Neural-network predictions for real and hypothetical materials (not first-principles results):

## Cs3Co2NbN4 (space group P-1)
ML-r2SCAN meta-GGA results
shear modulus μ: 11.7 GPa

## SnBiAsS (space group R3m)
ML-r2SCAN meta-GGA results
shear modulus μ: 20.5 GPa

## CsBa5Ta4Nb2O18 (space group P4/mmm)
ML-r2SCAN meta-GGA results
shear modulus μ: 106 GPa

## LaPd2Si2 (space group I4/mmm)
ML-r2SCAN meta-GGA results
shear modulus μ: 59 GPa